These calculated values have been blurred a little, so none is exact.

In the case of Sn in place of Ge or Si at the interface of Si0.75Ge0.25 on Si(001) (0.42×10¹⁴ per cm²) (remark: the alloy is an ordered stand-in), the change in ΔEv and ΔEc (Si0.75Ge0.25 − Si) from approximate r2SCAN meta-GGA is 0.01 eV.
In this work, the change in ΔEv and ΔEc (Si0.5Ge0.5 − Si) for the Si0.5Ge0.5/Si(110) heterostructure with an interfacial Ge or Si atom replaced by Pb (1.19×10¹⁴ per cm²) (remark: the alloy is an ordered stand-in) at the approximate HSE06 hybrid DFT level is about 0.0 eV.
According to approximate r2SCAN meta-GGA, the change in ΔEv and ΔEc (GaAs − Ge) for the GaAs/Ge(110) heterojunction with Se replacing an interfacial Ge atom (1.46×10¹⁴ per cm²) equals about 0.41 eV.
We consider interstitial O at the Ge/Si(110) interface (0.8×10¹⁴ per cm²), for which the approximate r2SCAN meta-GGA impurity-induced band-offset change (Ge minus Si) is about 0.00 eV.
With approximate HSE06 hybrid DFT, the change in band lineup (Al0.25Ga0.75N minus GaN) for Al- or Ga-site In at the Al0.25Ga0.75N-on-GaN(0001) interface (2.85×10¹⁴ per cm²) is -0.12 eV.
We consider Pb in place of Si at the interface of GaP on Si(001) (1.69×10¹⁴ per cm²), for which the approximate r2SCAN meta-GGA change in ΔEv and ΔEc (GaP − Si) is 0.1 eV.
Note that the approximate HSE06 hybrid DFT change in ΔEv and ΔEc (GaP − Si) for the GaP/Si(001) heterojunction with C replacing an interfacial Si atom (1.69×10¹⁴ per cm²) is 0.0 eV.
The approximate r2SCAN meta-GGA data give the change in band lineup (In0.5Al0.5As minus InP) for As- or P-site Bi at the In0.5Al0.5As-on-InP(001) interface (0.72×10¹⁴ per cm²) as about 0.02 eV.
In this work, the change in ΔEv and ΔEc (GaAs − Ge) for the GaAs/Ge(001) heterojunction with Se replacing an interfacial Ge atom (1.55×10¹⁴ per cm²) at the approximate r2SCAN meta-GGA level is 0.4 eV.
The change in band lineup (In0.5Al0.5As minus In0.5Ga0.5As) that approximate r2SCAN meta-GGA assigns to In0.5Al0.5As on (001) In0.5Ga0.5As with Sb substitution for As at the interface (0.72×10¹⁴ per cm²) is 0.00 eV.
The entry for Pb in place of Ge or Si at the interface of Si0.75Ge0.25 on Si(001) (1.69×10¹⁴ per cm²) (remark: the alloy is an ordered stand-in) records the approximate r2SCAN meta-GGA change in ΔEv and ΔEc (Si0.75Ge0.25 − Si) as 0.02 eV.
In the case of Al- or Ga-site Sc at the Al0.25Ga0.75N-on-GaN(0001) interface (2.85×10¹⁴ per cm²), the change in band lineup (Al0.25Ga0.75N minus GaN) from approximate HSE06 hybrid DFT is about 0.0 eV.
This section concerns B in place of Al or Ga at the interface of Al0.5Ga0.5As on GaAs(001) (1.56×10¹⁴ per cm²), whose change in band lineup (Al0.5Ga0.5As minus GaAs) in approximate r2SCAN meta-GGA is 0.0 eV.
What does approximate r2SCAN meta-GGA give for the change in band lineup (Al0.5Ga0.5As minus GaAs) of Al- or Ga-site In at the Al0.5Ga0.5As-on-GaAs(001) interface (1.56×10¹⁴ per cm²)? about -0.01 eV.
For Al- or Ga-site Sc at the AlN-on-GaN(0001) interface (2.85×10¹⁴ per cm²), the change in band lineup (AlN minus GaN) expected from approximate r2SCAN meta-GGA is about -0.02 eV.
If approximate HSE06 hybrid DFT is used for In in place of Al or Ga at the interface of AlAs on GaAs(001) (1.56×10¹⁴ per cm²), the resulting change in band lineup (AlAs minus GaAs) is about 0.0 eV.
Result for In in place of Al or Ga at the interface of Al0.5Ga0.5As on GaAs(001) (1.56×10¹⁴ per cm²), approximate HSE06 hybrid DFT level, change in band lineup (Al0.5Ga0.5As minus GaAs): 0.00 eV.
